Surrogate-model predictions

With ML-predicted HSE06, we obtain for a pair made of tantalum at the hafnium position and lutetium at the hafnium position (TaHf–LuHf) in ferroelectric orthorhombic HfO2 (remark: shallow levels aren't counted) a transition level above valence band (+1/0) of 0.42 eV.